Machine-learning estimates, not calculations

[ML-predicted HSE06] corundum Al2O3, nitrogen hopping between interstitial positions, +1 charge state: migration barrier = 2.99 eV
[ML-predicted HSE06] diamond cubic Si (Fd-3m), N on Si's site next to interstitial vanadium (V, which isn't a vacancy): Eb (neutral defects, positive if bound) = 2.32 eV
[ML-HSE06] monoclinic HfO2, (V_O–As_Hf) defect complex: Eb (As_Hf^-3 + V_O^-1 -> (As_Hf–V_O)^-4, positive if bound) = 1.86 eV
[estimated HSE06] 3C-CSi, vanadium hopping between interstitial positions, +2 charge state: migration barrier = 2.81 eV
[estimated HSE06] tetragonal GeO2, (Zn_Ge–Nb_Ge) defect complex: Eb (Nb_Ge^+1 + Zn_Ge^-1 -> (Nb_Ge–Zn_Ge)^0, positive if bound) = 0.91 eV
[surrogate r2SCAN] Nb, fluorine hopping between interstitial positions: migration barrier = 0.77 eV
[ML-estimated HSE06] hexagonal La2O3 (P-3m1, #164), (Mg_La–C_La) defect complex (remark: shallow levels aren't counted): (0/-4) thermodynamic transition level above the valence band edge = 4.14 eV
[surrogate HSE06] m-O2Zr, (Te_O–Te_O) defect complex: Eb (Te_O^0 + Te_O^0 -> (Te_O–Te_O)^0, positive if bound) = 0.77 eV
[estimated HSE06] α-quartz SiO2 (P3221), P on Si's site next to interstitial Na: Eb (P_Si^-1 + Na_i^-1 -> (P_Si–Na_i)^-2, positive if bound) = 0.53 eV
[ML-estimated HSE06] monoclinic ordered Hf0.5Zr0.5O2 (Pc, #7), (As_O–As_Hf) defect complex, an ordered alloy: Eb (As_Hf^+1 + As_O^+3 -> (As_Hf–As_O)^+4, positive if bound) = 1.18 eV
[ML-predicted HSE06] cubic BAs (F-43m), Al on B's site next to Zn on B's site: Eb (Al_B^0 + Zn_B^-1 -> (Al_B–Zn_B)^-1, positive if bound) = -0.08 eV
[ML-predicted HSE06] ZnTe (F-43m), C migration by the interstitial mechanism, zinc-blende, charge 0: migration barrier = 0.79 eV
[estimated r2SCAN] aluminum nitride AlN, bromine hopping between interstitial positions, +3 charge state: migration barrier = 2.03 eV
[ML-estimated HSE06] 2H-Se2W, (Mg_W–Mg_W) defect complex (remark: shallow levels aren't counted): (-2/-3) thermodynamic transition level above the valence band edge = 1.13 eV
[ML-estimated HSE06] gallium nitride GaN, (N_i–Ca_Ga) defect complex: Eb (Ca_Ga^0 + N_i^+1 -> (Ca_Ga–N_i)^+1, positive if bound) = 1.38 eV
[ML-HSE06] zircon-type HfO4Si, (Cl_O–Br_O) defect complex: Eb (Br_O^-1 + Cl_O^+1 -> (Br_O–Cl_O)^0, positive if bound) = 0.91 eV
[ML-estimated HSE06] zinc oxide ZnO, (H_i–C_O) defect complex (remark: shallow levels aren't counted): (+1/0) thermodynamic transition level below the conduction band edge = 1.51 eV
[surrogate HSE06] gallium phosphide GaP, (V_Ga–In_Ga) defect complex (remark: shallow levels aren't counted): (-2/-3) thermodynamic transition level above the valence band edge = 1.17 eV
[ML-estimated HSE06] β-Ga2O3, (Re_Ga–O_Ga) defect complex: Eb (O_Ga^0 + Re_Ga^+2 -> (O_Ga–Re_Ga)^+2, positive if bound) = 1.09 eV
[estimated HSE06] Ge, (Li_i–F_i) defect complex: Eb (F_i^-1 + Li_i^+1 -> (F_i–Li_i)^0, positive if bound) = 0.55 eV
[surrogate HSE06] romarchite (OSn), (Ga_Sn–As_O) defect complex (remark: shallow levels aren't counted): (+1/0) thermodynamic transition level above the valence band edge = 0.04 eV
[ML-HSE06] gallium arsenide GaAs, (Lu_Ga–F_As) defect complex (remark: shallow levels aren't counted): (+2/+1) thermodynamic transition level above the valence band edge = 0.62 eV
[estimated HSE06] bixbyite In2O3 (Ia-3), interstitial Co next to interstitial Mn: Eb (Co_i^+1 + Mn_i^+2 -> (Co_i–Mn_i)^+3, positive if bound) = -0.46 eV
[surrogate HSE06] rutile O2Sn, manganese hopping between interstitial positions, neutral: migration barrier = 0.3 eV